Estimates, from a fitted model

Panel (b): Al2.9285Ni2.0495Fe0.0209Mg0.0011, room-temperature ML-estimated indentation hardness 22.2 GPa.
Panel (b): InSSc3, room-temperature ML-estimated indentation hardness 8.8 GPa.
Panel (b): W3Cu2Al (P-3m1), room-temperature ML-estimated indentation hardness 10.2 GPa.
Panel (b): Ag0.99In0.01Co2S4, room-temperature ML-estimated indentation hardness 2.56 GPa.